At the ML-r²SCAN level, Ba2SrTe3 (Immm) (temperature: 300) shows a mean lattice thermal conductivity with one isotope of each element at 300 K by the Boltzmann equation in r2SCAN of 6 W/(m K).
According to ML-r²SCAN, RuP2 (P21/c) has a mean lattice thermal conductivity with one isotope of each element at 300 K by the Boltzmann equation in r2SCAN of 43 W/(m K).
At the ML-r²SCAN+D4 level, MoO2Br2 (Cc) shows a mean lattice thermal conductivity with one isotope of each element at 300 K by the Boltzmann equation in r2SCAN of 2.3 W/(m K).
According to ML-r²SCAN, Ba3CuSi2O8 (C2/c) (at T = 300 K) has an isotopically pure lattice thermal conductivity of 1.8 W/(m K).